# Predictions of a model fitted to DFT for known or invented materials

orthorhombic Ti5TaPd8 (space group Pmmm, orthorhombic) | ML-r²SCAN | unscreened plasma frequency 3.12 eV
Si channel with an Al0.6Zr0.4O1.7 dielectric | ML-r²SCAN with hybrid band edges (remark: a learned potential made the glass; this method failed a lab check) | conduction band offset E_c(Al0.6Zr0.4O1.7) − E_c(Si) 1.43 eV
BaCd3Ti4O12 (space group P4/mmm), interstitial Zn | an ML model of the study of a defect (r²SCAN, against HSE06's band edges) (remark: further charges may be stable) | E_f(defect) at E_F = (E_V + E_C)/2 for the most favorable chemical potentials 0.97 eV
Fm-3m Rb2Se(111) on Fd-3m C(111) | ML-r²SCAN+rVV10 with HSE06 band edges | valence band offset E_v(Rb2Se) − E_v(C) 1.56 eV
monolayer WSe2 on Ni(111) | ML-r²SCAN+rVV10 with HSE06 band edges (remark: this method failed a lab check) | barrier height Φ_Bn 0.83 eV
melt-quenched amorphous Co–W–B (79 at.% Co, 13 at.% W and 8 at.% B, density 2.233 g/cm³) | ML-r²SCAN+rVV10 (remark: a learned potential made the glass) | Young's modulus 195 GPa
rhombohedral Bi (space group R-3m, rhombohedral), isolated Ti solute atom | ML-r²SCAN+rVV10 | E_sol relative to the pure solute element 1.36 eV
CuGa2/GaN (0001) stack | ML-r²SCAN with HSE06 band edges (remark: this method failed a lab check) | barrier height Φ_Bn 1.19 eV
rhombohedral Mn2VFe3 (space group R-3m, rhombohedral) | ML-r²SCAN | unscreened plasma frequency 3.24 eV
tetragonal Li2ZnGeTe4 (space group I-4, tetragonal) | ML-r²SCAN, quasi-harmonic to first order | average linear CTE at 300 K (r2SCAN) 11.6 10⁻⁶/K
Ge channel with a Hf2Y2O7 dielectric | ML-r²SCAN with hybrid band edges (remark: a learned potential made the glass; this method failed a lab check) | conduction band offset E_c(Hf2Y2O7) − E_c(Ge) 2.72 eV
orthorhombic YGa2N3 (space group Cmc2_1, orthorhombic) | ML-r²SCAN | predicted band-gap energy 2.27 eV